At the ML-r²SCAN level, CaNiF4 in I-4m2 shows an effective mass of electrons of 7.0 mₑ.

According to ML-r²SCAN, MgScAlHfO6 in R3 has an effective mass of electrons of 5.1 mₑ.

According to ML-r²SCAN+U+rVV10, Rb2VBr5K in Fmm2 has an effective mass of electrons of 4.5 mₑ.

At the ML-r²SCAN+rVV10 level, C15H12Ag2N4O6S in P-1 shows an effective mass of electrons of 6.5 mₑ.

According to ML-r²SCAN+U, the iron oxide Fe23O25 in P-1 has an effective mass of electrons of 23.2 mₑ.

According to ML-r²SCAN+rVV10, C6H6N2O3 in P-1 has an effective mass of electrons of 5.8 mₑ.

According to ML-r²SCAN, RaEuHfZrO6 in F-43m has an effective mass of electrons of 0.54 mₑ.

According to ML-r²SCAN, Ca2ZnF6 in P21/c has an effective mass of electrons of 0.63 mₑ.

At the ML-r²SCAN level, Li2GaBSe4 in I-4 shows an effective mass of electrons of 0.56 mₑ.

At the ML-r²SCAN+U level, Ba5Cr3O12Si in P6_3 shows an effective mass of electrons of 15.6 mₑ.

At the ML-r²SCAN level, FrSbO(OH)4 in P-1 shows an effective mass of electrons of 0.46 mₑ.

According to ML-r²SCAN+rVV10, K2TcBr4Cl2 in I4/mmm has an effective mass of electrons of 2.75 mₑ.

According to ML-r²SCAN, CuGa2PS2 in I4/m has an effective mass of electrons of 0.31 mₑ.

At the ML-r²SCAN+rVV10 level, RbAgGeS3 in P21/c shows an effective mass of electrons of 0.47 mₑ.

According to ML-r²SCAN+rVV10, the barium bismuth selenide BaBi2Se4 in Imma has an effective mass of electrons of 0.232 mₑ.

According to ML-r²SCAN+U, SrGe4O6 in Immm has an effective mass of electrons of 0.80 mₑ.

According to ML-r²SCAN, without spin-orbit coupling, over all directions, nickelous nitrate (Ni(NO3)2) in P-1 has an effective mass of electrons of 9.9 mₑ.

According to ML-r²SCAN+rVV10, Nb3V2Sb3P2F50 in Cmcm has an effective mass of electrons of 42 mₑ.

At the ML-r²SCAN+rVV10 level, AgSrAu2O8 in Pc shows an effective mass of electrons of 5.0 mₑ.

At the ML-r²SCAN level, barium polonide (BaPo) in P6_3/mmc shows an effective mass of electrons of 0.40 mₑ.

At the ML-r²SCAN level, Cs2GaHF4 in P4/mmm shows an effective mass of electrons of 0.91 mₑ.

According to ML-r²SCAN, the barium calcium fluoride Ba3CaF8 in I4/mmm has an effective mass of electrons of 0.59 mₑ.

At the ML-r²SCAN level, Ac2PH2I in P-3m1 shows an effective mass of electrons of 0.44 mₑ.

At the ML-r²SCAN+rVV10 level, the yttrium platinum selenide Y2PtSe4 in P1 shows an effective mass of electrons of 0.52 mₑ.

According to ML-r²SCAN, LiY2SbO6 in Ibca has an effective mass of electrons of 0.56 mₑ.

At the ML-r²SCAN, without spin-orbit coupling, over all directions level, ZnBeGe2N4 in I-4 shows an effective mass of electrons of 0.269 mₑ.

At the ML-r²SCAN+rVV10 level, Cs2HfTi2Co2S12 in C2/m shows an effective mass of electrons of 3.2 mₑ.

According to ML-r²SCAN, Rb2MnH9 in P-62m has an effective mass of electrons of 4.0 mₑ.

According to ML-r²SCAN+rVV10, C5H5CuN3O6 in C2/c has an effective mass of electrons of 21.9 mₑ.

At the ML-r²SCAN level, CsTaF6 in R-3m shows an effective mass of electrons of 17.1 mₑ.

At the ML-r²SCAN+rVV10 level, Si4H6NiN8 in P2_1/c shows an effective mass of electrons of 12.3 mₑ.

At the ML-r²SCAN level, the calcium lanthanum silver fluoride Ca2LaAgF8 in I4/mmm shows an effective mass of electrons of 0.70 mₑ.